At the ML-HSE06 level, Pr2NiO4 in P42/ncm shows an electronic dielectric constant of 4.46.
At the ML-r²SCAN level, amorphous Fe–Si–P (41 at.% Fe, 29 at.% Si and 30 at.% P) (remark: a learned potential made the glass) shows a formation energy per atom of -0.14 eV per atom.
According to ML-HSE06, Tl6Si2O7 in P-3 has an electronic dielectric constant of 4.73.
At the ML-HSE06 level, (C4H6O4)(CH4Ag2S)2 in P-1 shows an estimated E<sub>g</sub> of 3.78 eV.
According to ML-HSE06 + spin-orbit coupling, InAs<sub>0.5625</sub>P<sub>0.4375</sub>/GaSb (substrate: In<sub>0.9375</sub>Ga<sub>0.0625</sub>P(001)) (remark: this method failed a lab check) has a valence band step from the second layer to the first layer of -0.93 eV.
At the ML-r²SCAN level, Mo with As in solid solution (500 K) shows a free energy of solute segregation to grain boundaries of -1.27 eV.
At the ML-r²SCAN level, the (10-12) surface of LuAuSi in P63/mmc shows a surface formation energy of 1.21 J m⁻².
At the ML-r2SCAN+rVV10 level, KHg5Br11 in P-3m1 shows a hole effective mass of 3.3 m0.
According to ML-r²SCAN, a MoN/InGaP<sub>2</sub> (110) stack has an interface energy E<sub>int</sub> of -2.15 J m⁻².
According to ML-r2SCAN with HSE06 band edges, a Se-on-P substitution in AlSiP in P3m1 (remark: further charges may be stable) has an E(+/0) - E<sub>VBM</sub> of 1.63 eV.
At the ML-HSE06 level, BaNi(PO<sub>4</sub>)<sub>2</sub> in C2/m shows an electronic dielectric constant of 4.18.
According to ML-r2SCAN+rVV10, Pbcn W2C(010) on P42/ncm AuI(001) (remark: this method failed a lab check) has an interface separation energy of 1.28 J m⁻².
At the ML-r2SCAN+rVV10 level, amorphous KGaO<sub>x</sub> (K:Ga = 64:36) (remark: a learned potential made the glass) shows a formation energy per atom of -1.98 eV per atom.
At the ML-HSE06 + spin-orbit coupling level, In<sub>0.9375</sub>Al<sub>0.0625</sub>As<sub>0.75</sub>Sb<sub>0.25</sub>/Hg<sub>0.125</sub>Zn<sub>0.375</sub>Cd<sub>0.5</sub>Se<sub>0.5625</sub>Te<sub>0.4375</sub> (substrate: InP(001)) (remark: this method failed a lab check) shows a conduction band step from the first layer to the second layer of 0.32 eV.
According to ML-HSE06, interstitial H in C12H7NO3 in P-1 (remark: further charges may be stable) has an E(+/0) - E<sub>VBM</sub> of 1.33 eV.
According to ML-r²SCAN, Ge<sub>4</sub>TeSe<sub>3</sub> in Pm has an electronic contribution to the dielectric constant from r2SCAN of 20.0.